Approximate values from a learned model (not calculations):

Crystal & Symmetry & Theory & Ionization energy [eV] \\
\hline
orthorhombic RbLiTe3(110) surface & Cmc21 & ML-DFT-r2SCAN & 4.39 \\